At the ML-r2SCAN level, Ac3PtO7 (Cmcm) shows a cohesive energy per atom with spin-orbit coupling (SOC) of 5.94 eV/atom. At the ML-r2SCAN level, Hf₃Rh₂Sn₃ intermetallic (P6̄2m, no. 189) shows a cohesive energy per atom with spin-orbit coupling (SOC) of 5.37 eV/atom. At the ML-r2SCAN level, Sc₂Pd₄SiSn₃ (P4̄m2, no. 115) shows a cohesive energy per atom with spin-orbit coupling (SOC) of 4.44 eV/atom. According to ML-r2SCAN+rVV10, SrBiAuBa₃ intermetallic (P2₁/m, no. 11) has a cohesive energy per atom with spin-orbit coupling (SOC) of 3.17 eV/atom. At the ML-r2SCAN level, Zr5Sn2GeBi (P63/mcm) shows a cohesive energy per atom with spin-orbit coupling (SOC) of 5.06 eV/atom. According to ML-r2SCAN, zirconium technetium silicide (ZrTc₂Si) (Cmcm, no. 63) has a cohesive energy per atom with spin-orbit coupling (SOC) of 6.22 eV/atom. At the ML-r2SCAN level, Ti₃VNi₂ intermetallic (P1̄, no. 2) shows a cohesive energy per atom with spin-orbit coupling (SOC) of 4.84 eV/atom. According to ML-r2SCAN, Ni₂Pt₃Au intermetallic (C2/m, no. 12) has a cohesive energy per atom with spin-orbit coupling (SOC) of 4.74 eV/atom. According to ML-r2SCAN, In2BiIrO8 (Cmmm) has a cohesive energy per atom with spin-orbit coupling (SOC) of 4.18 eV/atom. According to ML-r2SCAN+rVV10, GaNaOS (Cc, no. 9) has a cohesive energy per atom with spin-orbit coupling (SOC) of 4.11 eV/atom. According to ML-r2SCAN, CaYMg₂Ga₄ intermetallic (Amm2, no. 38) has a cohesive energy per atom with spin-orbit coupling (SOC) of 3.04 eV/atom. At the ML-r2SCAN level, Ti₆CuAl intermetallic (P6̄m2, no. 187) shows a cohesive energy per atom with spin-orbit coupling (SOC) of 4.55 eV/atom. At the ML-r2SCAN+rVV10 level, sodium silver palladium bromide (NaAg₂PdBr₈) (P2/m, no. 10) shows a cohesive energy per atom with spin-orbit coupling (SOC) of 2.46 eV/atom. At the ML-r2SCAN+rVV10 level, FrHgSeBr (P3m1, no. 156) shows a cohesive energy per atom with spin-orbit coupling (SOC) of 2.35 eV/atom. According to ML-r2SCAN, CaIrZn₂ intermetallic (P1̄, no. 2) has a cohesive energy per atom with spin-orbit coupling (SOC) of 3.19 eV/atom. At the ML-r2SCAN level, La₄In₆Ag₂Sb₃Au₃ (P4̄m2, no. 115) shows a cohesive energy per atom with spin-orbit coupling (SOC) of 3.62 eV/atom. At the ML-r2SCAN level, lanthanum magnesium boride (La₇Mg₅B₃) (Pmma, no. 51) shows a cohesive energy per atom with spin-orbit coupling (SOC) of 3.76 eV/atom. At the ML-r2SCAN level, CuAg₃Sb₂Au₃ (P4̄3m, no. 215) shows a cohesive energy per atom with spin-orbit coupling (SOC) of 3.13 eV/atom. According to ML-r2SCAN, W2Ir2Ni (P3m1) has a cohesive energy per atom with spin-orbit coupling (SOC) of 6.68 eV/atom. According to ML-r2SCAN, SrPdMgSn₂ intermetallic (I4̄m2, no. 119) has a cohesive energy per atom with spin-orbit coupling (SOC) of 3.35 eV/atom. At the ML-r2SCAN+rVV10 level, lanthanum molybdenum arsenide (La₃MoAs₅) (P4bm, no. 100) shows a cohesive energy per atom with spin-orbit coupling (SOC) of 4.93 eV/atom. At the ML-r2SCAN level, MgPdWCu intermetallic (Pmmm, no. 47) shows a cohesive energy per atom with spin-orbit coupling (SOC) of 4.36 eV/atom. According to ML-r2SCAN, Sc₄LiGa₁₂ intermetallic (Im3̄m, no. 229) has a cohesive energy per atom with spin-orbit coupling (SOC) of 3.45 eV/atom. According to ML-r2SCAN, BaZnAl3 (I4mm) has a cohesive energy per atom with spin-orbit coupling (SOC) of 3.14 eV/atom.